Machine-learning estimates, not calculations

compound & space group & system & method & result \\
\hline
θ-aluminum(III) oxide & #12 & C replacing O neighboring Sr replacing Al & ML-predicted HSE06 & binding energy E$_{b}$ (> 0 is attractive) for p-type limit, E$_{F}$ = E$_{v}$ 3.34 eV \\
beta-gallium sesquioxide & - & B replacing Ga neighboring Zn replacing Ga & ML-predicted HSE06 & binding energy E$_{b}$ (> 0 is attractive) for neutral defects 0.44 eV \\
cubic scandium sesquioxide & - & Ca replacing Sc neighboring Re replacing Sc & ML-predicted HSE06 & binding energy E$_{b}$ (> 0 is attractive) for neutral defects 4.01 eV \\
CaF$_{2}$ (calcium difluoride) & #225 & S replacing F neighboring a F interstitial & ML-predicted HSE06 & binding energy E$_{b}$ (> 0 is attractive) for (S$_\text{F}$–F$_\text{i}$)$^{2+}$ from S$_\text{F}^{3+}$ + F$_\text{i}^{-}$ 3.71 eV \\
zircon-type hafnium(IV) silicate & - & Ba replacing Hf neighboring a Cl interstitial defect & surrogate HSE06 & binding energy E$_{b}$ (> 0 is attractive) for (Ba$_\text{Hf}$–Cl$_\text{i}$)$^{3-}$ from Ba$_\text{Hf}^{2-}$ + Cl$_\text{i}^{-}$ 0.06 eV \\
BN & F-43m & Nb on B's site next to interstitial K & surrogate HSE06 & binding energy E$_{b}$ (> 0 is attractive) for (Nb$_\text{B}$–K$_\text{i}$)$^{0}$ from Nb$_\text{B}^{-}$ + K$_\text{i}^{+}$ 1.79 eV \\
zinc-blende gallium monoarsenide & #216 & Cd replacing Ga neighboring Zn replacing Ga & surrogate HSE06 & binding energy E$_{b}$ (> 0 is attractive) for (Cd$_\text{Ga}$–Zn$_\text{Ga}$)$^{2-}$ from Cd$_\text{Ga}^{-}$ + Zn$_\text{Ga}^{-}$ -0.3 eV \\
monoclinic hafnium(IV) oxide & - & Co interstitial defect neighboring a Li interstitial defect & ML-estimated HSE06 & binding energy E$_{b}$ (> 0 is attractive) for E$_{F}$ = E$_{v}$ + E$_{g}$/2 -0.07 eV \\
zinc-blende ZnTe & - & As replacing Te neighboring a N interstitial defect & surrogate HSE06 & binding energy E$_{b}$ (> 0 is attractive) for (As$_\text{Te}$–N$_\text{i}$)$^{+}$ from As$_\text{Te}^{0}$ + N$_\text{i}^{+}$ 0.95 eV \\
HfZrO$_{4}$ (hafnium zirconate) & #7 & Ge replacing Hf neighboring Na replacing Zr, ordered alloy phase & ML-predicted HSE06 & binding energy E$_{b}$ (> 0 is attractive) for neutral defects 0.89 eV \\
diamond-cubic germanium & #227 & Sn on a lattice site neighboring a Cr interstitial defect & ML-HSE06 & binding energy E$_{b}$ (> 0 is attractive) for (Sn$_\text{Ge}$–Cr$_\text{i}$)$^{2+}$ from Sn$_\text{Ge}^{0}$ + Cr$_\text{i}^{2+}$ 0.07 eV \\
2H-tungsten(IV) selenide & #194 & P replacing W neighboring a F interstitial defect & ML-predicted HSE06 & binding energy E$_{b}$ (> 0 is attractive) for (P$_\text{W}$–F$_\text{i}$)$^{-}$ from P$_\text{W}^{0}$ + F$_\text{i}^{-}$ 0.12 eV \\
diamond cubic elemental silicon & - & Zn on a lattice site neighboring a Cl interstitial defect & ML-HSE06 & binding energy E$_{b}$ (> 0 is attractive) for (Zn$_\text{Si}$–Cl$_\text{i}$)$^{0}$ from Zn$_\text{Si}^{-}$ + Cl$_\text{i}^{+}$ 1.36 eV \\
wurtzite GaN & P63mc & Se on N's site next to interstitial F & ML-HSE06 & binding energy E$_{b}$ (> 0 is attractive) for (Se$_\text{N}$–F$_\text{i}$)$^{0}$ from Se$_\text{N}^{+}$ + F$_\text{i}^{-}$ 0.66 eV \\
cubic boron monoarsenide & #216 & H interstitial defect neighboring an O interstitial defect & ML-predicted HSE06 & binding energy E$_{b}$ (> 0 is attractive) for (H$_\text{i}$–O$_\text{i}$)$^{-}$ from H$_\text{i}^{-}$ + O$_\text{i}^{0}$ 0.43 eV \\
Si$_{2}$N$_{2}$O (disilicon dinitride oxide) & #36 & O-on-N antisite neighboring a Be interstitial defect & ML-estimated HSE06 & binding energy E$_{b}$ (> 0 is attractive) for p-type limit, E$_{F}$ = E$_{v}$ -2.1 eV \\